ML estimates for materials that may not exist (not simulated directly).

Y5Mg4Sb (space group P4/mmm) by ML-r²SCAN -> plasma energy 2.59 eV
Ca2HgO2Br2 (space group C2/m), substitutional lithium impurity at the calcium site by ML-DD-RSH-CAM (remark: further charges may be stable) -> acceptor ionization energy (0/-1) 1.74 eV
LiLa4AgO8 (space group Cmmm) by ML-r2SCAN+rVV10 -> bulk modulus K 132 GPa
Ga0.625In0.375As/In0.125Ga0.875As0.25P0.75 interface, pseudomorphic on GaAs(001) by ML-HSE06+SOC (remark: this method failed a lab check) -> barrier height for electrons going from the first layer to the second layer 0.57 eV
Ba2ScGaTe5 (space group Cmc2_1) by ML-r2SCAN and r2SCAN+rVV10 -> ε(0) 14.9
Mg2SeS (space group Pnma) by ML-r2SCANh -> ε(0) 8.5
Ba3ZrO5 (space group C2/m) by ML-r²SCAN -> predicted band gap Eg 3.31 eV
Al3Ba on amorphous SiO2 by ML-r²SCAN (remark: a learned potential made the glass; this method failed a lab check) -> metal gate effective work function 2.94 eV
PbF4 (space group Pmn2_1), substitutional tin impurity at the lead site by ML-DD-RSH-CAM (remark: further charges may be stable) -> acceptor ionization energy (0/-1) 5.63 eV
Pa3Co3Sb4 (space group I-43d) by ML-r²SCAN -> hole effective mass mp* 3.4 m_0
La2Co3(105) slab (space group Immm) by ML-r²SCAN -> surface energy per unit area 0.94 J m-2
amorphous Mg–N–O–H (26 at.% Mg, 30 at.% N, 10 at.% O and 34 at.% H, density 2.627 g/cm³) by ML-r²SCAN (remark: a learned potential made the glass) -> low-frequency dielectric constant 9.0